{"compound": "WPdS4", "space_group": "Amm2, #38", "system": "Pd_i defect", "method": "ML-r2SCAN+rVV10 with HSE06 band edges", "remark": "further charges may be stable", "transition level above valence band (+1/0) [eV]": 0.47}
{"compound": "Ir dissolved in Ti at 400 K", "method": "ML-r²SCAN", "free energy of segregation to grain boundaries [eV]": -0.54}
{"compound": "a-Fe-B-Zr (23 at.% B and 3 at.% Zr, balance Fe)", "method": "ML-r²SCAN", "remark": "a learned potential made the glass", "density [g/cm³]": 7.27}
{"compound": "Ca6Ag3Sn5 (010) surface", "space_group": "Cm, #8", "method": "ML-r²SCAN", "surface energy [J/m2]": 0.87}
{"compound": "face-centered cubic Au(111)/scheelite-type CaWO4(101) stack", "method": "ML-r2SCAN+rVV10 with HSE06 band edges", "remark": "this method failed a lab check", "electron barrier [eV]": 3.08}
{"compound": "orthorhombic V2B3(010)/monoclinic NiPS3(001) stack", "method": "ML-r2SCAN+rVV10 with HSE06 band edges", "remark": "this method failed a lab check", "electron barrier [eV]": 1.14}
{"compound": "Sr7LaAg24Te24", "space_group": "Pma2", "system": "(100) surface", "method": "ML-r²SCAN", "surface energy [J/m2]": 0.36}
{"compound": "Y3Cu4Ni2As4", "space_group": "P42/mnm, #136", "method": "ML-r²SCAN", "energy of formation [eV/atom]": -0.81}
{"compound": "non-crystalline aluminum phosphorus yttrium oxide (Al0.65P0.24Y0.11O1.74)", "method": "ML-r2SCAN+rVV10", "remark": "a learned potential made the glass", "density [g/cm³]": 3.18}
{"compound": "Mg3Zn31Ga4Cu6Au", "space_group": "Fmmm", "method": "ML-r²SCAN", "energy of formation [eV/atom]": -0.04}
{"compound": "ZrMo2B", "space_group": "I41/amd", "system": "(100) surface", "method": "ML-r²SCAN", "surface energy [J/m2]": 2.72}
{"compound": "Ti2P", "space_group": "P-62m", "method": "ML-r²SCAN", "mean linear thermal expansion at 300 K [ppm/K]": 8.9}
{"compound": "Ge3ZrO8", "space_group": "P-1, #2", "method": "ML-r²SCAN", "electronic permittivity by r2SCAN": 4.17}
{"compound": "V6MnAg (111) surface", "space_group": "Pm-3, #200", "method": "ML-r²SCAN", "work function [eV]": 3.87}
{"compound": "MgZr2O3", "space_group": "P6322, #182", "method": "ML-r²SCAN", "predicted band gap [eV]": 0.90}
{"compound": "non-crystalline hafnium aluminum tantalum oxide (Hf0.54Al0.4Ta0.06O1.83)", "method": "ML-r2SCAN+rVV10", "remark": "a learned potential made the glass", "density [g/cm³]": 7.41}
{"compound": "SrFeSbO6", "space_group": "P312", "method": "ML-r²SCAN", "bulk modulus [GPa]": 110}
{"compound": "HfSiO4 covered by Re3Os, interfacial oxygen 2 nm⁻²", "method": "ML-r²SCAN", "remark": "a learned potential made the glass", "unrelaxed work of separation [J/m²]": 1.27}
{"compound": "ScTaO4", "space_group": "Pnc2, #30", "system": "Ti_Ta defect", "method": "ML-HSE", "remark": "further charges may be stable", "transition level above valence band (0/-1) [eV]": 1.02}
{"compound": "β-Ga2O3/β-Al0.25Ga1.75O3 on β-Al0.75In0.25GaO3(−201)", "method": "an ML model of a dielectric-dependent hybrid+SOC", "remark": "this method failed a lab check", "hole barrier from the first layer into the second [eV]": 0.01}
{"compound": "1L Sb2Te3/Ni(100)", "method": "ML-r2SCAN+rVV10 with HSE06 band edges", "remark": "this method failed a lab check", "electron barrier [eV]": -0.18}
{"compound": "KInS2", "space_group": "R-3m, #166", "system": "In_K defect, at the defect's most favorable μ limit", "method": "ML-r2SCAN+rVV10 with HSE06 band edges", "remark": "further charges may be stable", "formation energy with Fermi level in mid gap [eV]": 0.25}
{"compound": "F-43m AlP(100) on P2/c InNbO4(11-1)", "method": "ML-r2SCAN+rVV10 with HSE06 band edges", "valence offset (film less substrate) [eV]": 2.86}
{"compound": "film of cubic MgSe2(100) on monoclinic Ba3P14(10-1)", "method": "ML-r2SCAN+rVV10", "remark": "this method failed a lab check", "work of separation [J/m²]": 0.38}